Formula & Space group & Theory & Remark & Highest-frequency Γ mode without LO–TO splitting [cm⁻¹] \\
\hline
tetragonal RhFeLi$_4$O$_6$ & I4/mmm & ML-r2SCAN+U & without LO-TO splitting & 665 \\